Surrogate-model predictions

{"compound": "cubic Rb2Se(111) on a monoclinic ScAl3N4(010) [wurtzite (11-20)] substrate", "method": "ML-predicted r²SCAN+rVV10", "W_sep [J/m2]": 0.55}
{"compound": "Pnma NiSi(001) on P213 RuSi(100)", "method": "ML-predicted r²SCAN+rVV10", "remark": "this method failed a lab check: work of separation", "W_sep [J/m2]": 3.39}